Task: estimate the ML-DD-RSH-CAM result for a substitutional Zr impurity at the Y site ($\mathrm{Zr_{Y}}$) in Y$_3$Al$_5$O$_{12}$ (Ia-3d) (remark: further charges may be stable).
Answer: donor level (0/+1) above E$_v$ 6.1 eV

Q: What does ML-r2SCAN with HSE06 band edges give for interstitial Ba in BaMg2As2 (P-3m1) (remark: further charges may be stable)?
A: The donor level (0/+1) above E$_v$ is 1.7 eV.

Q: What does ML-HSE06 give for a substitutional Cl impurity at the O site ($\mathrm{Cl_{O}}$) in MgZnO$_2$ (R-3m) (remark: further charges may be stable)?
A: The donor level (0/+1) above E$_v$ is 4.5 eV.

Task: estimate the ML-HSE06 result for a substitutional Se impurity at the Sb site ($\mathrm{Se_{Sb}}$) in SbAsO$_4$ (P2$_1$/m) (remark: further charges may be stable).
Answer: donor level (0/+1) above E$_v$ 2.4 eV

Task: estimate the ML-HSE06 result for Nb on Fe's site in FeSbS3 (Pnma) (remark: further charges may be stable).
Answer: donor level (0/+1) above E$_v$ 0.9 eV

Q: What does ML-HSE06 give for a substitutional Pt impurity at the As site ($\mathrm{Pt_{As}}$) in BaZn$_2$(AsO$_4$)$_2$ (P2$_1$/c) (remark: further charges may be stable)?
A: The donor level (0/+1) above E$_v$ is 1.9 eV.

Q: What does ML-r2SCAN with HSE06 band edges give for Ga vacancy in Ca2GaSbO6 (I4/m) (remark: further charges may be stable)?
A: The donor level (0/+1) above E$_v$ is 1.4 eV.

Task: estimate the ML-DD-RSH-CAM result for an O monovacancy ($\mathrm{V_{O}}$) in K$_9$Br$_2$O$_3$F (Pm-3m) (remark: further charges may be stable).
Answer: donor level (0/+1) above E$_v$ 3.6 eV